Surrogate-model predictions (not first-principles results):

formula	theory	remark	mass density ρm [g/cc]
amorphous Zn57Si17Al14Hf12 oxide	ML-r²SCAN+rVV10	a learned potential made the glass	5.2
a-Se₅₄As₂₈In₁₁Ge₇	ML-r²SCAN+rVV10	a learned potential made the glass	4.7
amorphous Sn57Se36Zn7 oxide	ML-r²SCAN+rVV10	a learned potential made the glass	5.5
amorphous Zr60La40 oxynitride with 75% N	ML-r²SCAN+rVV10	a learned potential made the glass	5.8
amorphous Sc₂O₃-doped TiO₂ (22.7 mol% Sc₂O₃)	ML-r²SCAN+rVV10	a learned potential made the glass	3.9
amorphous Si77Sr13Al7B3 oxide	ML-r²SCAN+rVV10	a learned potential made the glass	2.6
amorphous Al68W16Mg11Si5 oxide	ML-r²SCAN+rVV10	a learned potential made the glass	4.0
Ti₈₇B₁₁Mg₂ amorphous alloy	ML-r2SCAN	a learned potential made the glass	4.5
amorphous Zr67Ta28P5 oxide	ML-r²SCAN+rVV10	a learned potential made the glass	6.1
a-La₀.₉B₀.₁O₀.₉₆N₀.₃₆	ML-r²SCAN+rVV10	a learned potential made the glass	6.0
a-SnO₂-GeO₂-In₂O₃-SiO₂ (20.4 mol% GeO₂, 7.5 mol% In₂O₃ and 3.2 mol% SiO₂, balance SnO₂)	ML-r²SCAN+rVV10	a learned potential made the glass	6.1
amorphous B80Hf15Fe5 oxide	ML-r²SCAN+rVV10	a learned potential made the glass	3.3
Ta₆₀Ag₂₉Ge₁₁ amorphous alloy	ML-r²SCAN+rVV10	a learned potential made the glass	13.8
a-Se₇₄As₁₄Ge₁₂	ML-r²SCAN+rVV10	a learned potential made the glass	4.2
amorphous Si56Sr28B16 oxide	ML-r²SCAN+rVV10	a learned potential made the glass	3.0
amorphous Zn85Ge10Ta5 oxide	ML-r²SCAN+rVV10	a learned potential made the glass	5.7
a-SrO-SiO₂-WO₃ (37 mol% SiO₂ and 26 mol% WO₃, balance SrO)	ML-r²SCAN+rVV10	a learned potential made the glass	4.5
amorphous Al66Y22Si12 oxynitride with 32% N	ML-r²SCAN+rVV10	a learned potential made the glass	3.6
a-P₄₆Co₃₁B₂₃	ML-r2SCAN	a learned potential made the glass	5.1
a-Y₂O₃-SiO₂ (31.9 mol% SiO₂, balance Y₂O₃)	ML-r²SCAN+rVV10	a learned potential made the glass	4.8
a-ZnO-Al₂O₃-SnO₂-Ga₂O₃ (14.8 mol% Al₂O₃, 13 mol% SnO₂ and 3.6 mol% Ga₂O₃, balance ZnO)	ML-r²SCAN+rVV10	a learned potential made the glass	5.1
amorphous Ir75Sc25 oxide	ML-r²SCAN+rVV10	a learned potential made the glass	7.7
amorphous Bi48Te35Se17	ML-r²SCAN+rVV10	a learned potential made the glass	6.9
a-P₄₁Fe₃₃Si₂₆	ML-r2SCAN	a learned potential made the glass	5.1
amorphous In28Ge13Se45Te14	ML-r²SCAN+rVV10	a learned potential made the glass	5.4
a-Ge₄₇Se₄₂Sb₁₁	ML-r²SCAN+rVV10	a learned potential made the glass	5.0
amorphous Si67Li23Y10 oxide	ML-r²SCAN+rVV10	a learned potential made the glass	2.6
a-Al₂O₃-SiO₂-SrO (26 mol% SiO₂ and 11.4 mol% SrO, balance Al₂O₃)	ML-r²SCAN+rVV10	a learned potential made the glass	3.1
amorphous Si14S86	ML-r²SCAN+rVV10	a learned potential made the glass	2.0
a-Ge₃₄Si₃₁Ga₁₉Te₁₆	ML-r²SCAN+rVV10	a learned potential made the glass	4.7
a-Si₆₂Zr₂₆P₁₂	ML-r2SCAN	a learned potential made the glass	4.6
Co₇₆Fe₁₁Mg₇B₆ amorphous alloy	ML-r2SCAN	a learned potential made the glass	7.9